According to ML-r2SCAN with HSE06 band edges, Cd2SeTe(001) with a ScRu overlayer (remark: this method failed a lab check) has an electron barrier of -0.16 eV.
At the ML-r2SCAN with HSE06 band edges level, C49-TiSi2 on H-terminated diamond(110) (remark: this method failed a lab check) shows an electron barrier of 4.89 eV.